Formula; Symmetry; Theory; nc(589 nm)
Mg3GeTe4; Cmmm, no. 65; ML-r2SCAN+rVV10 shifted to the HSE06 gap; 4.33